This document contains no calculations or measurements, only machine-learned estimates of what each named method would give. Some random noise has been added.

If you need the binding energy (positive if they attract) (between neutral defects) for the P–Sc complex (P_Al–Sc_i) in rhombohedral LaAlO3, ML-hybrid DFT (HSE06) gives 1.82 eV.
In ML-hybrid DFT (HSE06), the sequential binding energy (energy with which the preformed neutral cluster holds one further neutral interstitial) associated with the defect in elemental silicon-I made by adding an extra Ag atom between lattice sites to the Sn2V cluster is about 3.04 eV.
Result for NiAl (110) on WB (112) (α-MoB structure) with an amount of B equivalent to 2/3 ML between them (remark: not checked against measurements), ML-DFT (r2SCAN) level, work of separation (relaxed, with the impurity staying on whichever surface gives the lower energy): 2.51 J m-2.
With ML-hybrid DFT (HSE06), the E_bind (neutral pair from neutral constituents, positive if bound) for a defect pair of Re substituting for Ge and Y substituting for Si in zinc-blende SiGe (modeled as an ordered alloy) is 1.9 eV.
The ML-DFT (r2SCAN) number for the work of separation of the Ni (001)/HfO2 (101) (tetragonal zirconia structure) stack with H at 2/3 monolayer coverage between the layers (remark: not checked against measurements) is 0.4 J m-2.
In ML-DFT (r2SCAN), the bulk-to-interface segregation energy associated with Be on a host lattice site at the junction of Lu and Si (100) (remark: an idealized interface) is -2.1 eV.
In the case of a-SiO1.22N0.52 on Si (100) with the S_i defect at the interface (remark: an idealized interface; a learned potential made the glass), the minimum segregation energy (interface minus semiconductor interior, at the most favourable site) from ML-DFT (r2SCAN) is -2.2 eV.
ML-DFT (r2SCAN) puts the relaxed work of separation for the CuPd (110)/Hf-ended SrHfO3 (101) (orthorhombic perovskite structure) stack with 11.3 atoms of S per square nanometre between the layers (remark: not checked against measurements) at 0.18 J m-2.
ML-hybrid DFT (HSE06) predicts the binding energy (neutral pair from neutral constituents, positive means attraction) for the sodium–gold complex (Naᵢ–Auᵢ) in zinc blende GaP (F4̄3m) to be about 1.61 eV.
We consider the H(N)–Na(Ga) center in wurtzite gallium nitride, for which the ML-hybrid DFT (HSE06) E_bind (> 0 is attractive) for neutral pair from neutral constituents is about 2.7 eV.
